compound, functional, remark, density [g/cm³]
PbSiOx glass (Pb:Si = 52:48), ML-r2SCAN+rVV10, a learned potential made the glass, 5.88